compound & symmetry & system & theory & remark & result \\
\hline
LaBi3O6 & I4/mmm & Va_La & ML-r2SCAN with HSE06 band edges & further charges may be stable & transition level above valence band (0/-1) 0.49 eV \\
beta-ZrNCl & - & - & ML-HSE06 & - & electronic permittivity 4.93 \\
In0.5Ga0.5As/In0.75Al0.1875Ga0.0625As on InP(001) & - & - & ML-HSE06 + spin-orbit coupling & this method failed a lab check & hole barrier from the first layer into the second 0.04 eV \\
ordered Hg0.5Cd0.5Te0.5Se0.5 & R3m & I_Te, at the defect's most favorable μ limit & ML-r2SCAN+rVV10 with HSE06 band edges & further charges may be stable & formation energy with Fermi level in mid gap 0.27 eV \\
LaScO3/Ba0.5Sr0.5Zr0.25Sn0.75O3 on SrTiO3(001) & - & - & an ML model of a dielectric-dependent hybrid + spin-orbit coupling & this method failed a lab check & electron barrier from the first layer into the second -1.52 eV \\
Pd4Pt2Au3Bi & Imm2 & - & ML-r2SCAN+rVV10 & - & plasma frequency 4.10 eV \\
Na2Tm2Au2TeO10 & P21/c & - & ML-r2SCAN & without LO-TO splitting & highest zone-center phonon 733 cm⁻¹ \\
(001)-oriented CsBa2VO5 surface & I4/mcm & - & ML-r2SCAN & - & surface energy 0.47 J/m² \\
(110)-oriented KMnF4·H2O surface & C2/c & from the bulk band edges & ML-HSE06 & - & ionization energy 7.29 eV \\
(001)-oriented SeAg2P2 surface & I4/mmm & - & ML-r2SCAN & - & surface energy 0.32 J/m² \\
LaY3Mn4P4O24 & P-1 & - & ML-r2SCAN & - & bulk modulus 121 GPa \\
La2NiZrO6 & P21/c & - & ML-r2SCAN & - & estimated band gap 3.14 eV \\
ZnNi2Pt8Rh3 & C2/m & - & ML-r2SCAN & - & bulk modulus 243 GPa \\
Ga2Ge & I4/mmm & (001) surface & ML-RPBE & - & surface energy 0.25 J/m² \\
Ba2Si3O8 & P21/c & C_O, at the defect's most favorable μ limit & ML-r2SCAN with HSE06 band edges & further charges may be stable & formation energy with Fermi level in mid gap 3.95 eV \\
ordered Mg0.5Zn0.5HgNbTe0.5S3.5 & P21 & - & ML-G0W0 with spin-orbit coupling & - & estimated band gap 1.67 eV \\